Surrogate-model predictions

Q: What does ML-predicted r²SCAN+rVV10 give for CaWO4(101) with a ZnCN2(110) overlayer?
A: The ideal work of separation (W_sep) is 0.99 J/m2.

Q: What does ML-predicted r²SCAN+rVV10 give for NaMgF3(001) with a SiC(110) [F-43m] overlayer?
A: The ideal work of separation (W_sep) is 2.1 J/m2.

Task: estimate the ML-predicted r²SCAN+rVV10 result for SrS(100) with a Ca4Bi2O(001) overlayer.
Answer: ideal work of separation (W_sep) 0.41 J/m2

Task: estimate the ML-predicted r²SCAN+rVV10 result for TbVO4(100) with a Nb5Se4(100) overlayer (remark: this method failed a lab check: work of separation).
Answer: ideal work of separation (W_sep) 0.59 J/m2

Q: What does ML-predicted r²SCAN+rVV10 give for BaTe2(112) with a WC(11-20) overlayer (remark: this method failed a lab check: work of separation)?
A: The ideal work of separation (W_sep) is 1.76 J/m2.

Task: estimate the ML-predicted r²SCAN+rVV10 result for Cs(100) with a Pd13Te3(100) overlayer.
Answer: ideal work of separation (W_sep) 1.44 J/m2

Task: estimate the ML-predicted r²SCAN+rVV10 result for P63/mmc Ti2AlC(0001) on Fd-3m LaRu2(110).
Answer: ideal work of separation (W_sep) 4.19 J/m2

Q: What does ML-predicted r²SCAN+rVV10 give for Sn(100) on Si2N2O(110) (sinoite structure) (remark: this method failed its lab check)?
A: The separation work is 1.08 J/m2.

Task: estimate the ML-predicted r²SCAN+rVV10 result for CaMoO4(001) with a TbMg(110) overlayer (remark: this method failed a lab check: work of separation).
Answer: ideal work of separation (W_sep) 2.03 J/m2

Q: What does ML-predicted r²SCAN+rVV10 give for Pmn21 Cu2ZnSiS4(010) on Fm-3m Cs2TeCl6(111)?
A: The ideal work of separation (W_sep) is 0.28 J/m2.

Task: estimate the ML-predicted r²SCAN+rVV10 result for MgAg(100) with an YPt2(100) overlayer.
Answer: ideal work of separation (W_sep) 2.68 J/m2

Task: estimate the ML-predicted r²SCAN+rVV10 result for Mg(0001) on Si-ended Mo3Si(110) (A15 structure) (remark: this method has passed no lab check, and failed one on pairs that react).
Answer: separation work 2 J/m2